Predictions of a model fitted to DFT for possibly hypothetical materials:

We ran ML-r2SCAN+rVV10 on CH7ClCuRu2O6 (Pnma, No. 62) and found that its Ranganathan–Ostoja-Starzewski anisotropy index is 1.43.
When ScOs2As2 (I4/mmm, No. 139) is calculated with ML-r2SCAN, the 12 component of the elastic stiffness tensor in Voigt notation is 144 GPa.
We ran ML-r2SCAN on GeH3LiO3 (Pna21, No. 33) and found that its electronic band gap at the r2SCAN level without SOC is 5.41 eV.
We ran ML-r2SCAN on VRu2P12 (C2/c) and found that its bulk resistivity times mean free path along the axis where the product is largest is 129 ×10⁻¹⁶ Ω m².
We ran ML-GW (G₀W₀@r2SCAN) on Ba3Ta6Si4O26 (P-62m) and found that its estimated spin-orbit-corrected direct band-gap energy is 5.46 eV.
We ran ML-r2SCAN on GdO2 (C2/m) (at 300 K) and found that its median group velocity v_g of the heat carriers is 2.73 km/s.
We ran ML-r2SCAN on Ta2B (R3m) and found that its Poisson's ratio is 0.253.
When HoAlS3 (Pnma, No. 62) is calculated with ML-r2SCAN, the highest polar longitudinal optical phonon frequency is 435 1/cm.
We ran ML-r2SCAN on MgZrIrAl (F-43m) and found that its ionic contribution to the dielectric constant is 17.8.
When BaGeIrO6 (P312, No. 149) (at 300 kelvin) is calculated with ML-r2SCAN, the phononic part of the thermal conductivity is 5.4 W/(m·K).
We ran ML-r2SCAN on Rb2Np(PO4)2 (P-3) and found that its estimated lowest direct bandgap is 2.02 eV.
We ran ML-r2SCAN+rVV10 on CsSnSb (P63mc) and found that its electron effective mass in the ab plane is 0.143 m_e.
We ran ML-r2SCAN on TiNbYNi (P4mm, No. 99) and found that its daylight transmittance of a 10 nm film is 23.5 %.
We ran ML-r2SCAN on Mo2C (Amm2) and found that its minimum unscreened plasma frequency is 4.59 eV.
We ran ML-r2SCAN on MnAg3Al7 (P3m1, No. 156) and found that its absorption cross section per unit volume of a small sphere in water from 700 to 1350 nm is 3.18 μm²/μm³.
We ran ML-DD-r2SCANH with spin-orbit coupling on Sr2Ni3Sc2CO10 (R3m, No. 160) and found that its excess of the smallest direct bandgap over the fundamental bandgap at the DD-r2SCANH level is 0.026 eV.